Output of a DFT surrogate for possibly hypothetical materials:

Crystal & Space group & Functional & Plasmonic quality −ε1/ε2 at 633 nm \\
\hline
Rh2ZnGa2 & P4/mbm & ML-r²SCAN & 0.15 \\
Ca4NiFe3 & P4/mmm & ML-r²SCAN & 0.29 \\
Ga3Pt12Sn & P4/mmm & ML-r²SCAN & 0.00 \\
V2NZn3 & Cmmm & ML-r²SCAN & 0.00 \\
Ir4B & I-42m & ML-r²SCAN & 0.41 \\
HfPdAuGa & F-43m & ML-r²SCAN & 0.38 \\
PdH & Fm-3m & ML-r²SCAN & 0.40 \\
Hf3Zr5Ti2Co5Pd & Imma & ML-r²SCAN & 0.02 \\
V10As6C & P-31m & ML-r²SCAN & 0.06 \\
Ta5Rh & C2/m & ML-r²SCAN & 0.26 \\
LaGaIn3 & I4mm & ML-r²SCAN & 0.19 \\
Sr3Zn12Ni2Pd2 & C2/m & ML-r²SCAN & 0.60 \\
Y2CuAg4Rh4 & Cm & ML-r²SCAN & 0.21 \\
Mg4Bi3Pd4Au3 & P-4m2 & ML-r²SCAN & 0.29 \\
ZrRuIrGa & I4/mcm & ML-r²SCAN & 0.02 \\
La2Pd4AuSb3 & Imm2 & ML-r²SCAN & 0.03 \\